A fitted model's guesses for real and hypothetical materials (not first-principles results):

formula	symmetry	system	functional	remark	result
KBa4Sb3O12	Im-3m	-	ML-DFT (r2SCAN)	without LO-TO splitting	top zone-centre optical mode 759 cm-1
Cd3BeS4	P-43m, #215	substitutional Hf on the Cd site	ML-DD-RSH-CAM	further charges may be stable	(+/0) CTL above the VBM 3.0 eV
NaP2	P3m1	-	ML-DFT (r2SCAN)	-	orientation-averaged linear expansion coefficient α(300 K) 26 ×10⁻⁶ K⁻¹
Al3Zn4Ga2As5S4	P2/m	-	ML-HSE06+D3	-	estimated band gap 1.6 eV
La7AgSnTe5S2	P-62m, #189	-	ML-r²SCAN+rVV10	-	modulus of elasticity in shear 29 GPa
Pb6CdTe7	R-3, #148	-	ML-r²SCAN+rVV10	-	formation energy per atom -0.4 eV/atom
PdCu2Au2	Cmc2_1, #36	(131) surface plane	ML-RPBE	-	H adsorption energy (RPBE) -0.1 eV
Mn5Ag3I9Br4	P6_3/mmc, #194	-	ML-r²SCAN+U+rVV10 and HSE06	-	optical dielectric constant 4.4
SrTi0.75Hf0.25O3/NaNb0.25Ta0.75O3 heterojunction grown on GdScO3(001)	-	-	an ML model of a dielectric-dependent hybrid+SOC	this method failed a lab check	VBO (SrHf0.25Ti0.75O3 relative to NaTa0.75Nb0.25O3) 0.2 eV
Zr	P63/mmc	dilute Nb solute	ML-DFT (r2SCAN)	-	solution enthalpy referenced to the pure solute element 0.7 eV
a-Ca0.7B0.3O1.15–gallium nitride interface	-	-	ML-r²SCAN with hybrid band edges	a learned potential made the glass; this method failed a lab check	CBO (Ca0.7B0.3O1.15 relative to GaN) 1.9 eV
Hf4TiSe5	P31m, #157	-	ML-r²SCAN+U	-	B0 116 GPa